Output of a DFT surrogate for materials that may not exist (not first-principles results)

crystal & space group & case & theory & remark & result \\
\hline
melt-quenched amorphous Sb$_{0.09}$Se$_{0.05}$S$_{0.86}$ & - & - & an ML model of a learned potential & - & density (d) 2.53 g/cc \\
tetragonal Al5 Mn15 Nb8 Zr12 & I4/mmm & - & ML-DFT-r2SCAN & - & Drude plasma frequency 1.67 eV \\
triclinic C$_{10}$H$_{5}$NbO$_{3}$ & P$\bar{1}$ & - & ML-r²SCAN+rVV10 & - & m$_{e}$* 6.0 mₑ \\
tetragonal zirconia & P4$_{2}$/nmc & Hf$_{Zr}$, Δμ at the growth limit of lowest defect ΔH$_{f}$ & ML-r²SCAN with HSE06 band edges & further charges may be stable & formation energy for E$_{F}$ in the middle of the band gap 0.03 eV \\
orthorhombic tin monosulfide & Pnma & v$_{Sn}$, Δμ at the growth limit of lowest defect ΔH$_{f}$ & ML-r²SCAN+rVV10 with HSE06 band edges & further charges may be stable & formation energy for E$_{F}$ in the middle of the band gap 0.67 eV \\
rhombohedral Ga3 Mo4 O12 Ti1 & R$\bar{3}$ & - & ML-DFT-HSE06 & - & predicted VBM–CBM gap 2.15 eV \\
rhombohedral Ca1 O8 Sr2 V2 & R$\bar{3}$m & (11$\bar{2}$0)-oriented surface, from the bulk band edges & ML-DFT-HSE06 & - & ionization energy 7.92 eV \\
amorphous Sb75Se21S4 & - & - & ML-r²SCAN+rVV10 & a learned potential made the glass & E 27.7 GPa \\
cubic Fe6 S8 Sn1 & Fm$\bar{3}$m & - & ML-DFT-r2SCAN & without LO-TO splitting & highest Γ-point phonon frequency 317 1/cm \\
tetragonal O9 S2 W1 & P4/nmm & - & ML-r²SCAN+rVV10 & - & m$_{e}$* 4.3 mₑ \\
Te8H6ClTcSe2 & P212121 & - & ML-DFT-HSE06 & - & predicted VBM–CBM gap 1.47 eV \\
Pm-3m NiAl(110) on Fd-3m La2Hf2O7(110) & - & - & ML-r²SCAN+rVV10 with HSE06 band edges & this method failed a lab check & electron barrier height 2.26 eV \\
orthorhombic lanthanum scandate & Pnma & neutral v$_{O}$, oxygen chemical potential at its upper limit & ML-DFT-r2SCAN & - & E$_{f}$ 7.00 eV \\
ScRhZn & Fmm2 & Rh and Zn on each other's sites, charge: 0 & ML-DFT-r2SCAN & - & antisite pair formation energy (nearby sites) 0.73 eV \\
hexagonal lithium peroxide & P6$_{3}$/mmc & (10$\bar{1}$2)-oriented surface & ML-DFT-r2SCAN & - & ionization energy 4.42 eV \\
orthorhombic Al2 S4 Se1 Si1 & Imm2 & N$_{S}$ & ML-DFT-HSE06 & further charges may be stable & transition level ε(1-/0) measured from the VBM 0.67 eV \\
monoclinic scandium niobate & P2$_{1}$/c & - & ML-DFT-r2SCAN & - & formation energy per atom -3.33 eV atom⁻¹ \\
trigonal As2 Mg1 Mn2 & P$\bar{3}$m1 & (11$\bar{2}$0)-oriented surface & ML-DFT-r2SCAN & - & γ$_{surf}$ 0.89 J/m² \\
triclinic Cr2 Nb1 O11 Ta1 & P1 & - & ML-r²SCAN+U & - & predicted VBM–CBM gap 2.19 eV \\
melt-quenched amorphous Te$_{0.55}$Zr$_{0.45}$O$_{2}$ & - & - & ML-r²SCAN with HSE06's shift & a learned potential made the glass; this method failed a lab check & predicted optical band gap E$_{g}$ from the Tauc plot 3.83 eV \\
Y3FeO6 & Cmc21 & - & ML-DFT-r2SCAN & - & isotopically pure average lattice thermal conductivity at 300 K (r2SCAN, BTE) 5.1 W/mK \\
melt-quenched amorphous Zr$_{0.54}$Hf$_{0.31}$Ta$_{0.15}$O$_{2.075}$ & - & - & ML-r²SCAN+rVV10 & a learned potential made the glass & energy of formation -3.58 eV atom⁻¹ \\
melt-quenched amorphous Si-N-H-C (29 at.% N, 10 at.% H and 10 at.% C, balance Si, 2.283 g/cm3) & - & - & ML-DFT-r2SCAN & a learned potential made the glass & ε(0) 10.0 \\
orthorhombic magnesium metagermanate & Pnma & vacancy-mediated oxygen self-diffusion, ion charge: -2, path: the easiest & ML-HSE06 on a learned potential's paths & - & diffusion barrier 0.96 eV \\